Surrogate-model predictions

- monoclinic zirconium oxide, complex formed by carbon incorporated on the zirconium sublattice and barium incorporated on the zirconium sublattice: estimated HSE06 hybrid DFT (remark: shallow levels aren't counted) (4-/2-) transition level below the conduction band 0.56 eV